Estimates for ideal, clean interfaces

According to ML-r²SCAN+rVV10, Pm-3m ZrRu(100) on R-3m RbYS2(10-11) (remark: this method failed a lab check: work of separation) has a work of separation of 1.33 J/m^2.
According to ML-r²SCAN+rVV10, Fm-3m Co(111) on Fm-3m Ag(100) has a work of separation of 2.76 J/m^2.